SrCu8P4 (I4/m) by ML-DFT (r2SCAN) → Debye temperature ΘD based on the mean phonon frequency ⟨ω⟩ 335 K